TiV2Tc2Ru intermetallic (Cmmm, No. 65), Ru–Tc antisite pair, charge: 0; ML-r2SCAN; site-exchange energy for two neighboring atoms -0.07 eV
Yb8Tl3 intermetallic (P-1, No. 2), Yb–Tl antisite pair, charge: 0; ML-r2SCAN; site-exchange energy for two neighboring atoms 1.38 eV
SrPtIn intermetallic (Pnma, No. 62), In–Pt antisite pair, charge: 0; ML-r2SCAN; site-exchange energy for two neighboring atoms 1.50 eV
Y2TeO5 (Pnma), Te and Y on each other's sites, charge: 0; ML-r2SCAN+U; site-exchange energy for two neighboring atoms 2.40 eV
CeCo2P2 (cerium cobalt phosphide) (P4/nmm, No. 129), P–Ce antisite pair, charge: 0; ML-r2SCAN+rVV10; site-exchange energy for two neighboring atoms 5.51 eV
RbGdSe2 (rubidium gadolinium selenide) (R-3m, No. 166), Gd–Rb antisite pair, charge: 0; ML-r2SCAN+rVV10; site-exchange energy for two neighboring atoms 2.70 eV
CaRuSi (calcium ruthenium silicide) (P4/nmm, No. 129), Ru–Si antisite pair, charge: 0; ML-r2SCAN; site-exchange energy for two neighboring atoms 3.66 eV
Mg15CuO16 (magnesium copper oxide) (P4/mmm, No. 123), Mg–Cu antisite pair, charge: 0; ML-r2SCAN; site-exchange energy for two neighboring atoms -0.13 eV
UCoNi intermetallic (Imma, No. 74), U–Ni antisite pair, charge: 0; ML-r2SCAN; site-exchange energy for two neighboring atoms 1.43 eV
LiTa3O8 (lithium tantalum oxide) (P2_1/c, No. 14), Li–Ta antisite pair, charge: 0; ML-r2SCAN; site-exchange energy for two neighboring atoms 1.81 eV
Ac2La2PdO7 (actinium lanthanum palladium oxide) (P-1, No. 2), Ac–Pd antisite pair, charge: 0; ML-r2SCAN; site-exchange energy for two neighboring atoms 2.41 eV
Tl3NbO7 (Cmcm), Tl and Nb on each other's sites, charge: 0; ML-r2SCAN; site-exchange energy for two neighboring atoms 0.83 eV
Li2LaGa2Cu11Pt (R-3m, No. 166), La–Li antisite pair, charge: 0; ML-r2SCAN; site-exchange energy for two neighboring atoms 1.10 eV
SrPdBi2 intermetallic (Immm, No. 71), Pd–Bi antisite pair, charge: 0; ML-r2SCAN; site-exchange energy for two neighboring atoms 1.62 eV
SrTh3N4 (Pm-3m), Th and Sr on each other's sites, charge: 0; ML-r2SCAN; site-exchange energy for two neighboring atoms -0.17 eV
CaBiO3 (P63mc), Ca and Bi on each other's sites, charge: 0; ML-r2SCAN; site-exchange energy for two neighboring atoms 0.45 eV